Formula & Space group & Functional & Estimated VBM–CBM gap [eV] \\
\hline
YbNiInGa & Cm & ML-revTPSS & 0.0 \\